ML-r2SCAN, from the Fermi surface predicts that Nd2Co3Ga9 (Cmcm) has a mean plasma frequency of 2.6 eV.
ML-DFT (r2SCAN) gives amorphous In18As8Sn8Se66 (remark: a learned potential made the glass) a static dielectric constant of 17.